Neural-network predictions for known or invented materials:

Zn2NiFe5 (#115)
functional: ML-HSE
predicted band gap: 0.0 eV

Ti3Hf3N8 (#59)
functional: ML-HSE
predicted band gap: 0.4 eV

BiInTe (Pm)
functional: ML-HSE06+D3
predicted band gap: 1.1 eV

Bi4Ge3O12 (#139)
functional: ML-HSE
predicted band gap: 3.9 eV